Properties predicted by machine learning for possibly hypothetical materials (not first-principles results):

Task: estimate the ML-r2SCAN+rVV10 result for an orthorhombic Ag2GeS3 (100)/tetragonal SrTiN2 (001) stack (remark: this method failed a lab check).
Answer: separation work 0.72 J/m^2

Q: What does ML-r2SCAN+rVV10 give for an orthorhombic Ni3B (010)/cubic Nb (100) stack (remark: this method failed a lab check)?
A: The separation work is 5.32 J/m^2.

Q: What does ML-r2SCAN+rVV10 give for a cubic Ti2C (111)/tetragonal Ca4P2O (101) stack (remark: this method failed a lab check)?
A: The separation work is 2.02 J/m^2.

Q: What does ML-r2SCAN+rVV10 give for a rhombohedral CaCN2 (01-12)/rhombohedral Mo3Te4 (01-12) stack (remark: this method failed a lab check)?
A: The separation work is 0.38 J/m^2.

Q: What does ML-r2SCAN+rVV10 give for a cubic TbZn (110)/cubic CsPbCl3 (110) stack (remark: this method failed a lab check)?
A: The separation work is 1.25 J/m^2.

Q: What does ML-r2SCAN+rVV10 give for a tetragonal NbAs (001)/hexagonal Ti2AlC (0001) stack (remark: this method failed a lab check)?
A: The separation work is 4.65 J/m^2.

Task: estimate the ML-r2SCAN+rVV10 result for a cubic YN (100)/rhombohedral KPrS2 (0001) stack (remark: this method failed a lab check).
Answer: separation work 0.28 J/m^2

Q: What does ML-r2SCAN+rVV10 give for a cubic Lu2O3 (110)/W (100) (Im-3m) stack (remark: this method failed a lab check)?
A: The separation work is 2.51 J/m^2.

Task: estimate the ML-r2SCAN+rVV10 result for a cubic TiN (100)/orthorhombic Sb2Se3 (100) stack (remark: this method failed a lab check).
Answer: separation work 0.66 J/m^2

Q: What does ML-r2SCAN+rVV10 give for a cubic TiW (111) [bcc (111)]/hexagonal Ru (0001) stack (remark: this method failed a lab check)?
A: The separation work is 5.03 J/m^2.

Task: estimate the ML-r2SCAN+rVV10 result for an InSe (0001) (P-6m2)/hexagonal Ti (0001) stack (remark: this method failed a lab check).
Answer: separation work 2.53 J/m^2

Task: estimate the ML-r2SCAN+rVV10 result for P63/mmc Ti(0001) on Pmc21 AlInN2(010) [wurtzite (10-10)] (remark: this method failed a lab check).
Answer: separation work 4.11 J/m^2

Q: What does ML-r2SCAN+rVV10 give for a cubic Au (111)/hexagonal Hf2S (0001) stack, lattice match 2 (remark: this method failed a lab check)?
A: The separation work is 4.24 J/m^2.

Q: What does ML-r2SCAN+rVV10 give for a tetragonal Sn (110)/cubic AlAs (110) stack (remark: this method failed a lab check)?
A: The separation work is 0.88 J/m^2.

Q: What does ML-r2SCAN+rVV10 give for a cubic YZn (111)/rhombohedral LaAlO3 (10-14) stack, lattice match 2 (remark: this method failed a lab check)?
A: The separation work is 1.81 J/m^2.

Q: What does ML-r2SCAN+rVV10 give for Cmcm HfSi2(001) on P2/c LuTaO4(010) (remark: this method failed a lab check)?
A: The separation work is 0.75 J/m^2.

Task: estimate the ML-r2SCAN+rVV10 result for a cubic ThP (100)/cubic CaS (100) stack, lattice match 2 (remark: this method failed a lab check).
Answer: separation work 0.72 J/m^2

Q: What does ML-r2SCAN+rVV10 give for a cubic MgSe (100)/orthorhombic Nb2B3 (010) stack (remark: this method failed a lab check)?
A: The separation work is 1.88 J/m^2.

Task: estimate the ML-r2SCAN+rVV10 result for Pm-3m Ti3AlN(100) on Fd-3m HfMo2(100) (remark: this method failed a lab check).
Answer: separation work 4.53 J/m^2

Task: estimate the ML-r2SCAN+rVV10 result for a tetragonal InGaP2 (001) [zincblende (100)]/orthorhombic BaZnOS (010) stack (remark: this method failed a lab check).
Answer: separation work 0.60 J/m^2

Task: estimate the ML-r2SCAN+rVV10 result for a hexagonal AgAlO2 (10-10)/cubic CsCl (110) stack (remark: this method failed a lab check).
Answer: separation work 0.41 J/m^2

Task: estimate the ML-r2SCAN+rVV10 result for a cubic Cu (100)/orthorhombic BiTi8O7 (010) stack (remark: this method failed a lab check).
Answer: separation work 2.05 J/m^2

Q: What does ML-r2SCAN+rVV10 give for P4/mcc NbTe4(100) on P-6m2 WC(11-20) (remark: this method failed a lab check)?
A: The separation work is 1.65 J/m^2.

Q: What does ML-r2SCAN+rVV10 give for R-3m Y2C(10-14) on Fm-3m PbS(100) (remark: this method failed a lab check)?
A: The separation work is 1.82 J/m^2.